Within ML-r2SCAN, VHfN₃ (C2/c) is found to have a high-frequency dielectric constant ε∞ of 10. Within ML-HSE06, Na₇LiP₁₆Pb₄O₄₈ (P2₁/c) is found to have a high-frequency dielectric constant ε∞ of 2.6. Cu3Ga3Te4Se2 (C2) was studied in ML-r2SCAN, where its electronic contribution to the dielectric constant from r2SCAN equals 11. MnLuF₆ (I4/mmm) was studied in ML-r²SCAN+U and HSE06, where its high-frequency dielectric constant ε∞ equals 2.2. NbKSiO₅ (P2₁/c) was studied in ML-HSE06, where its high-frequency dielectric constant ε∞ equals 3.3. ZrK₂O₃ (Cmcm) was studied in ML-r2SCAN, where its high-frequency dielectric constant ε∞ equals 3.0. WBi₉Gd₃SrO₂₂ (Cm) was studied in ML-r2SCAN, where its electronic contribution to the dielectric constant from r2SCAN equals 5.3. Within ML-r²SCAN+U+rVV10 and HSE06, Cd2BeTe3 (P21/c) is found to have a high-frequency dielectric constant ε∞ of 7.1. In4Te7Se3 (P2/m) was studied in ML-r2SCAN, where its electronic contribution to the dielectric constant from r2SCAN equals 11. rhombohedral NaN₃ was studied in ML-r2SCAN, where its high-frequency dielectric constant ε∞ equals 2.3. Al₂GaAs₃ (Cc) was studied in ML-r2SCAN, where its high-frequency dielectric constant ε∞ equals 9. TlBa3US6 (R-3c) was studied in ML-r²SCAN and r²SCAN+rVV10, where its high-frequency dielectric constant ε∞ equals 5.8. Mg₂CuB₂O₆ (P2₁/c) was studied in ML-HSE06, where its high-frequency dielectric constant ε∞ equals 3.0. CdSi₂Te₂Se₂S (I4̄2d) was studied in ML-HSE06, where its high-frequency dielectric constant ε∞ equals 6.1. Within ML-r²SCAN and r²SCAN+rVV10, Pr₂Ca₃AsBr₈ (R3) is found to have a high-frequency dielectric constant ε∞ of 4.8. Within ML-HSE06, Pb₉YNa₄Fr₂Cl₂₇ (P1̄) is found to have a high-frequency dielectric constant ε∞ of 3.5. Lu₈Ca₃SrO₁₆ (Pmc2₁) was studied in ML-HSE06, where its high-frequency dielectric constant ε∞ equals 3.7. Within ML-HSE06, MoNdSr₂O₆ (P1̄) is found to have a high-frequency dielectric constant ε∞ of 4.4. Within ML-r2SCAN, Ca3TiO5 (C2/m) is found to have a high-frequency dielectric constant ε∞ of 4.0. Within ML-r²SCAN+U and HSE06, BiRbF₄ (R3̄m) is found to have a high-frequency dielectric constant ε∞ of 2.6. CrSr₂SbO₆ (Cc) was studied in ML-HSE06, where its high-frequency dielectric constant ε∞ equals 4.1. Within ML-r2SCAN, CaNaTeF (P4/nmm) is found to have a high-frequency dielectric constant ε∞ of 4.3. KAuSe₂O₈ (C2/m) was studied in ML-HSE06, where its high-frequency dielectric constant ε∞ equals 3.1. Within ML-HSE06, on the structure from r²SCAN+U, W₂PtO₆ (C2/c) is found to have a high-frequency dielectric constant (HSE06) of 7.4. InBeAsTe (R3m) was studied in ML-r²SCAN and r²SCAN+rVV10, where its high-frequency dielectric constant ε∞ equals 9. K2UO4 (I4/mmm) was studied in ML-HSE06, where its high-frequency dielectric constant ε∞ equals 3.2. Ag₃In₂Li₂F₁₄ (Cm) was studied in ML-r2SCAN, where its high-frequency dielectric constant ε∞ equals 3.0. Within ML-HSE06, NiFe₆In₂O₁₃ (Cc) is found to have a high-frequency dielectric constant ε∞ of 5.0. NbGdCa₂O₆ (P2₁/c) was studied in ML-HSE06, where its high-frequency dielectric constant ε∞ equals 4.1. RuLa₂Zn₄AsO₁₂ (C2/m) was studied in ML-r²SCAN and HSE06, where its high-frequency dielectric constant ε∞ equals 4.9. ZnHgAg₂Cl₄ (I4̄2m) was studied in ML-r2SCAN, where its electronic contribution to the dielectric constant from r2SCAN equals 3.9. C18H14O2 (P-1) was studied in ML-r²SCAN and r²SCAN+rVV10, where its high-frequency dielectric constant ε∞ equals 3.3.